Provenance: each value below was estimated by a machine-learned model emulating the named method, and none was calculated or measured. Some random noise has been added.

For a system consisting of one Na atom in an interstitial position at the plane of contact between TiC and Si(111) (remark: an idealized interface), the ML-r2SCAN meta-GGA interfacial dopant segregation energy is -1.2 eV.
Our ML-r2SCAN meta-GGA estimate of the best-site segregation energy for an interface between MoSi₂ and Ge(111) containing one Mg atom in place of a host Ge atom (remark: an idealized interface) is -1.03 eV.
The ML-r2SCAN meta-GGA result for the interface segregation energy (referenced to the dopant inside the semiconductor, negative if the best interface site attracts it) of substitutional P on the Ge site at the Hf₃Si₂ (U3Si2 type)/Ge(111) interface (remark: an idealized interface) is -1.8 eV.
In the ML-r2SCAN meta-GGA description of one Ti atom in an interstitial position located at the Si(001)/Lu₀.₈Ti₀.₂O₁.₆ boundary (remark: an idealized interface; a learned potential made the glass), the minimum segregation energy (interface minus semiconductor interior, at the most favourable site) is about -0.89 eV.
In the case of a single Al atom replacing Si at the plane of contact between Ti₂Ga₃ and Si(001) (remark: an idealized interface), the minimum segregation energy (interface minus semiconductor interior, at the most favourable site) from ML-r2SCAN meta-GGA is -1.5 eV.
What does ML-r2SCAN meta-GGA give for the interface segregation energy (lowest-energy interface site minus semiconductor bulk site) of the ReSi/Si(111) heterointerface hosting Ru at an interstitial site (remark: an idealized interface)? -1.85 eV.
ML-r2SCAN meta-GGA dopant segregation energy (positive if the dopant prefers the semiconductor interior to every interface site) for As on the Si sublattice at the interface of Sc₀.₉Al₀.₁O₁.₅ on Si(001) (remark: an idealized interface; a learned potential made the glass): -0.7 eV.
We consider the Sb_Si substitutional defect sitting between the Zr₂Ag film and the Si(001) surface (remark: an idealized interface), for which the ML-r2SCAN meta-GGA interface segregation energy is -0.8 eV.
With exchange and correlation described by ML-r2SCAN meta-GGA, the bulk-to-interface transfer energy (dopant energy at the best interface site minus that in the semiconductor) for an interface between NbRh₃ and Si(001) containing an extra Ru atom between lattice sites (remark: an idealized interface) is -2.3 eV.
With the ML-r2SCAN meta-GGA functional, the best-site segregation energy for the HfGe₂/Ge(001) heterointerface hosting substitutional Te (remark: an idealized interface) works out to -3.10 eV.
The entry for the Zr_i defect at the buried interface of IrSi (MnP type)-covered SiGe(110) (remark: an idealized interface) records the ML-r2SCAN meta-GGA best-site segregation energy as -3.08 eV.
Within ML-r2SCAN meta-GGA, the dopant segregation energy (positive if the dopant prefers the semiconductor interior to every interface site) for an extra C atom between lattice sites at the interface of Ge(111) with an overlayer of Li (remark: an idealized interface) comes to -2.4 eV.
Next is Ni at an interstitial site where ZrVSi meets Si(001) (remark: an idealized interface), where ML-r2SCAN meta-GGA puts the segregation energy (best interface site versus semiconductor bulk, negative values favour pile-up) at about -1.2 eV.
The interfacial segregation energy (energy at the preferred interface site, taking the semiconductor interior as zero) that ML-r2SCAN meta-GGA assigns to an interface between RhBi and Si(001) containing an interstitial O atom (remark: an idealized interface) is -0.49 eV.
ML-r2SCAN meta-GGA bulk-to-interface segregation energy for Ga substituting for Si sitting between the V₂C (relaxed from COD 1533881) film and the Si(001) surface (remark: an idealized interface): about -1.47 eV.
At the ML-r2SCAN meta-GGA level, the segregation energy per dopant atom for Li at an interstitial site at the LaRh₂/SiGe(001) interface (remark: an idealized interface) is -0.3 eV.
Result for the Hf₅Si₃ (Mn5Si3 type)/Si(111) interface with B at an interstitial site (remark: an idealized interface), ML-r2SCAN meta-GGA level, interfacial segregation energy (energy at the preferred interface site, taking the semiconductor interior as zero): -2.9 eV.
